Rough figures, taken from calculations and perturbed at random

approximate HSE06 run on HfZrO4 in Pc, one Y atom in place of a host Zr atom directly beside Y substituting for Zr, an ordered alloy finished: fixed-charge binding energy (q = -2) = -0.47 eV
approximate HSE06 run on rhombohedral LaAlO3, complex of a N_O substitution and Sr at a La site finished: binding energy of the pair in charge state +3 = 0.56 eV
approximate HSE06 run on bixbyite In2O3, C on O's site next to Sn on In's site finished: pair binding energy (C_O(+2) + Sn_In(+1) + 3 e⁻ → C_O–Sn_In(0)) = 0.41 eV
approximate HSE06 run on sapphire (Al2O3), complex of Cl on the O sublattice and F on the O sublattice at nearest-neighbour separation (remark: the host may rearrange around Cl_O(-1)) finished: binding energy (positive if they attract) (Cl_O(-1) + F_O(-1) → Cl_O–F_O(-2)) = 1.62 eV
approximate HSE06 run on wurtzite GaN in P63mc, interstitial H next to interstitial H finished: binding energy associated with H_i(+1) + H_i(+1) → H_i–H_i(+2) = -0.38 eV
approximate HSE06 run on silicon, 1NN complex of an interstitial Fe atom with one Au atom in place of a host Si atom finished: binding energy (positive if they attract) (Fermi level at mid-gap) = 0.69 eV
approximate HSE06 run on monoclinic HfO2, S_O-H_i pair (remark: a level of S_O–H_i may be missing) finished: energy gain upon S_O(0) + H_i(+1) → S_O–H_i(+1) = 0.71 eV
approximate HSE06 run on 4H-SiC, Ga_Si-Si_C pair (remark: Ga_Si–Si_C(+5) can rearrange into a lower defect; Ga_Si–Si_C(+5) may not be converged; Ga_Si–Si_C can rearrange into a lower defect) finished: binding energy associated with Ga_Si(0) + Si_C(+1) + 4 h⁺ → Ga_Si–Si_C(+5) = 1.35 eV
approximate HSE06 run on hexagonal La2O3, Al at a site normally held by La immediately neighbouring Hf occupying one La site finished: Fermi-level-dependent binding energy at mid-gap = 0.45 eV
approximate HSE06 run on crystalline InGaZnO4, with Ga and Zn ordered in rows, Sn_Ga-V_Zn pair (remark: the host may rearrange around v_Zn(0)) finished: charge-neutral pair binding energy = 2.61 eV
approximate HSE06 run on zinc-blende InP, one O atom in place of a host P atom immediately neighbouring Zn substituting for In finished: binding energy (Fermi level at mid-gap) = 0.38 eV
approximate HSE06 run on α-quartz SiO2 in P3221, complex of Sn replacing a Si atom and Zr in place of one Si atom (remark: the host may rearrange around Sn_Si–Zr_Si(-1)) finished: binding energy (positive if they attract) (Sn_Si(-1) + Zr_Si(0) → Sn_Si–Zr_Si(-1)) = -0.11 eV